Machine-learning estimates, not calculations

ML-estimated r2SCAN+rVV10 predicts that Ta5B6(010) on Sc5Si3(10-10) has a W_sep of 4.18 J/m2. ML-estimated r2SCAN+rVV10 gives PdCoO2(0001) on Nb3Si(100) a W_sep of 5 J/m2.